Machine-learning estimates, not calculations

{"formula": "zinc-blende InP", "case": "complex of an O atom occupying a P site and a Sc_In substitution", "xc": "ML-estimated HSE06", "complex binding energy, O_P(0) + Sc_In(0) → O_P–Sc_In(0) [eV]": 0.4}
{"formula": "3C-SiC", "sg": "F-43m", "case": "Zr substituting for Si and the B_C substitutional defect side by side", "xc": "surrogate HSE06", "binding energy of the pair in charge state -1 [eV]": -0.11}